crystal, symmetry, system, functional, remark, result
cubic TiGeO4, #216, "interstitial H, defect formation energy minimized over growth conditions", ML-r2SCAN with HSE06 band edges, further charges may be stable, ΔHf (EF = E_VBM + Eg/2) 0.89 eV
orthorhombic Ta2CrO5N, #31, -, ML-r2SCAN+U, -, hole effective mass mp* 6.9 m0